Properties predicted by machine learning for known or invented materials.

formula & space group & case & functional & migration energy [eV] \\
\hline
cubic ordered ZnS$_{0.25}$Se$_{0.75}$ & P$\bar{4}$3m & Se diffusing interstitially, path: the easiest & ML-HSE06 on a learned potential's paths & 0.45 \\
orthorhombic VSi$_2$ & Cmcm & Si diffusion via vacancies, path: the easiest & ML-r2SCAN on a learned potential's paths & 0.41 \\
Tl3TaS4 & I-43m & Tl migration by the vacancy mechanism, charge: 1, path: the easiest & ML-HSE06 on a learned potential's paths & 0.16 \\
tetragonal Ba$_8$CuRe$_4$N$_7$ & I$\bar{4}$2m & N diffusion via vacancies, path: the easiest & ML-r2SCAN on a learned potential's paths & 1.90 \\
orthorhombic AgHgSeI & Pmma & Ag diffusion via vacancies, ion charge: 1, path: the easiest & ML-HSE06 on a learned potential's paths & 0.25 \\
Hf5InGe2 & I4/mcm & Hf migration by the vacancy mechanism, path: the easiest & ML-r2SCAN on a learned potential's paths & 1.42 \\
KAl(SeO4)2 & P-3 & K migration by the vacancy mechanism, charge: 2, path: the easiest & ML-HSE06 on a learned potential's paths & 1.18 \\
Ga3AlP4 & I-42m & Al migration by the interstitial mechanism, charge: 3, path: the easiest & ML-r2SCAN on a learned potential's paths & 1.26 \\
hexagonal Ta$_2$AlC & P6$_3$/mmc & Al diffusion via vacancies, path: the easiest & ML-r2SCAN on a learned potential's paths & 0.68 \\
Ni6SbAs & P4/mmm & Ni migration by the interstitial mechanism, path: the easiest & ML-r2SCAN on a learned potential's paths & 0.47 \\
Zr4MnZn3 & P4/mmm & Zn migration by the vacancy mechanism, path: the easiest & ML-r2SCAN on a learned potential's paths & 0.90 \\
tetragonal TaPd$_5$Cu$_2$ & I4/mmm & Cu diffusion via vacancies, path: the easiest & ML-r2SCAN on a learned potential's paths & 1.27 \\
tetragonal IrGa$_2$ & I4/mcm & Ga diffusing interstitially, path: the easiest & ML-r2SCAN on a learned potential's paths & 0.37 \\
rhombohedral Rh$_3$Ga$_2$O$_2$ & R$\bar{3}$m & O diffusing interstitially, path: the easiest & ML-r2SCAN on a learned potential's paths & 1.21 \\
Ag3Pt & P-4m2 & Ag migration by the vacancy mechanism, path: the easiest & ML-HSE06 on a learned potential's paths & 0.56 \\
rhombohedral Ba$_3$WO$_6$ & R$\bar{3}$ & O diffusion via vacancies, ion charge: -2, path: the easiest & ML-r2SCAN on a learned potential's paths & 0.79 \\